Rough figures, taken from calculations and perturbed at random

1. 4H-SiC (P63mc), P on Si's site next to P on Si's site: approximate HSE06 complex binding energy, P_Si(+1) + P_Si(+1) + 2 e⁻ → P_Si–P_Si(0) 0.01 eV
2. monoclinic HfO2 (P21/c), nearest-neighbor pair of an O atom at an interstitial site and W replacing a Hf atom: approximate HSE06 binding energy when E_F lies at mid-gap 0.92 eV